Machine-learning estimates, not calculations

estimated HSE06 run on zinc-blende AlAs (F-43m), Te on As's site next to interstitial Mn finished: association energy ((Te_As-Mn_i)[+] formed from Te_As[+] + Mn_i[0], positive means attraction) = 0.11 eV
ML-predicted r²SCAN run on TaC (Fm-3m), Pd migration by the vacancy mechanism, rock-salt, on Ta's site, paired with a vacancy of Ta finished: migration barrier = 4.22 eV